Machine-learning estimates for materials that may not exist (not simulated directly)

Within ML-r2SCAN+rVV10, Cs₂Rb₆Pd [P3̄m1, no. 164] is found to have an E_coh of 1.7 eV/atom.

Sc₄Pt₂Ag [P6₃/mmc, no. 194] was studied in ML-r²SCAN, where its E_coh equals 5.2 eV/atom.

Within ML-r²SCAN, GdRu₂Al₂ [I4/mmm, no. 139] is found to have an E_coh of 5.4 eV/atom.

NaTi₃Sc₅ [P6/mmm, no. 191] was studied in ML-r2SCAN+rVV10, where its E_coh equals 4.0 eV/atom.

La₂Zn₅In₃ [P4̄m2, no. 115] was studied in ML-r²SCAN, where its E_coh equals 2.7 eV/atom.

GeSbSe2 [Pmna] was studied in ML-r2SCAN+rVV10, where its E_coh equals 3.2 eV/atom.

MnFeLa₄ [I4/mcm, no. 140] was studied in ML-r²SCAN, where its E_coh equals 3.8 eV/atom.

Within ML-r²SCAN, Na₈HfZr₃Se₁₂ [C222₁, no. 20] is found to have an E_coh of 4.1 eV/atom.

Within ML-r²SCAN, La₂Ga₃Sn₆ [P6̄2m, no. 189] is found to have an E_coh of 3.6 eV/atom.

Ca6NbBi6MoS9 [Cc] was studied in ML-r2SCAN+rVV10, where its E_coh equals 4.3 eV/atom.

La₂Dy₄In₃Se₅ [P3̄m1, no. 164] was studied in ML-r2SCAN+rVV10, where its E_coh equals 5.1 eV/atom.

AlGaAg₁₀Au₄ [Pmn2₁, no. 31] was studied in ML-r²SCAN, where its E_coh equals 3.1 eV/atom.

MgFeNi₁₂Si₁₁ [Pmm2, no. 25] was studied in ML-r²SCAN, where its E_coh equals 5.0 eV/atom.

PdGaRe2N4 [P4/mmm] was studied in ML-r²SCAN, where its E_coh equals 5.1 eV/atom.

Rh₅As₃ [I4̄3m, no. 217] was studied in ML-r2SCAN+rVV10, where its E_coh equals 5.2 eV/atom.

Sn₃PtO [Cmcm, no. 63] was studied in ML-r²SCAN, where its E_coh equals 4.3 eV/atom.